Estimates for ideal, clean interfaces

Compound, Method, Work of separation [J/m²]
Fm-3m Cu(111) on I4/mmm MoSi2(001), ML-estimated r2SCAN+rVV10, 3.4